Calculated results with some random noise added

approximate HSE06 predicts that the nearest-neighbour pair of Y substituting for Hf and the N-on-O substitution in HfO2 (Pca21) has a fixed-charge binding energy (q = 0) of -0.07 eV.